# ML estimates for real and hypothetical materials

Ag1 S3 Ta1 (Cc, #9); ML-r²SCAN+rVV10; mean vibrational frequency: 205 1/cm
Cs3 H5 Zn1 (I4/mcm, #140); ML-r2SCAN; mean vibrational frequency: 461 1/cm
Mn$_2$H$_9$C$_4$O$_6$ (Pmc2$_1$, #26); ML-r2SCAN; mean vibrational frequency: 1004 1/cm
Sb3Pt4Mg4 (Cmcm); ML-r2SCAN; mean vibrational frequency: 149 1/cm